Ga(010) bonded to NbC(110) (rock salt structure) by ML-r²SCAN+rVV10 (remark: this method failed a lab check) -> work of separation W_sep 2.98 J m⁻²
Sr₅La₃N₁₂ (space group P1̄), (100) face by ML-r2SCAN -> surface energy σ 0.66 J m⁻²
In₀.₈₇₅Ga₀.₁₂₅As/AlAs₀.₅Sb₀.₅ heterojunction grown on In₀.₇₅Al₀.₂₅As(001) by ML-HSE06 + SOC (remark: this method failed a lab check) -> ΔE_c (AlAs₀.₅Sb₀.₅ relative to In₀.₈₇₅Ga₀.₁₂₅As) 1.06 eV
W(110) bonded to TiSi₂(111) (C49 structure) by ML-r²SCAN+rVV10 (remark: this method failed a lab check) -> work of separation W_sep 4.32 J m⁻²
Ag₅Cu₃ (space group P4/mmm), (110) face by ML-r2SCAN -> surface energy σ 1.12 J m⁻²
olivine-type NaHoGeO₄, (010) face by ML-r2SCAN (remark: 4f levels left out) -> IP 5.86 eV
cubic rubidium manganese trichloride by ML-r²SCAN+U+rVV10 -> estimated band gap 4.69 eV
Si₀.₅Ge₀.₅/Si₀.₀₃₁₂₅Ge₀.₉₆₈₇₅ heterojunction grown on Si(001) by ML-HSE06 + SOC (remark: this method failed a lab check) -> ΔE_c (Si₀.₀₃₁₂₅Ge₀.₉₆₈₇₅ relative to Si₀.₅Ge₀.₅) 0.20 eV